Estimated by a model fitted to DFT

| Formula | Functional | Remark | Work of separation [J/m²] |
|---|---|---|---|
| CuCrO2(1-102) (R-3m)/ZnTe(100) (F-43m) junction | surrogate r²SCAN+rVV10 | - | 0.82 |
| NbGe2(10-11) (P6222)/MoSi2(101) (I4/mmm) junction | surrogate r²SCAN+rVV10 | - | 2.98 |
| Zr(10-11) (P63/mmc)/Ti2GaC(10-10) (P63/mmc) junction | surrogate r²SCAN+rVV10 | - | 2.93 |
| W(110)/MgCO3(10−14) interface | surrogate r²SCAN+rVV10 | this method failed a lab check: a work of adhesion's change between two substrates | 0.79 |
| Ag3PS4(010) (Pmn21)/ZnS(10-10) (P63mc) [4H polytype] junction | surrogate r²SCAN+rVV10 | - | 0.51 |
| P63/mmc Be(0001) on P6/mmm YSi2(11-20) | surrogate r²SCAN+rVV10 | - | 1.94 |
| ZrS(001) (P4/nmm)/CaSnO3(010) (Pnma) junction | surrogate r²SCAN+rVV10 | this method failed a lab check: work of separation | 1.09 |
| P63mc AlN(10-10) on Cmcm TlI(010) | surrogate r²SCAN+rVV10 | - | 0.91 |